Output of a DFT surrogate for real and hypothetical materials:

Crystal & Space group & Case & Theory & Remark & (0/+) defect level below the bottom of the conduction band [eV] \\
\hline
TiSc₂O₅ & Pnma & titanium-on-scandium antisite & ML-DD-RSH-CAM & further charges may be stable & 1.69 \\
tungsten dinitride & Fd-3m & niobium substitutional on nitrogen & ML-DD-RSH-CAM & further charges may be stable & 0.19 \\